monoclinic Ag2ScAsSe4 (P2/m, no. 10)
functional: ML-r2SCAN
effective mass of holes: 0.237 mₑ